Machine-learning estimates, not calculations

1. HfO2 in Pca21, Sc on Hf's site next to Sn on Hf's site: surrogate DFT-HSE06 (remark: shallow levels aren't counted) (1+/0) donor level above the valence band 0.55 eV